# Estimates from a network trained on simulations for known or invented materials

Ti2SO6(11-1) surface (space group C2/c) by ML-r²SCAN+U => estimated surface electronic gap 2.00 eV
lead manganese tin telluride (Pb7MnSn8Te16) (space group Cm), (10-1) surface by ML-r²SCAN => estimated surface electronic gap 0.52 eV
barium tantalum oxide (BaTa2O6) (space group Pbcn), (110) surface by ML-r²SCAN => estimated surface electronic gap 4.09 eV
CrBi(PO4)2(10-1) surface (space group P21/m) by ML-r²SCAN+U => estimated surface electronic gap 2.51 eV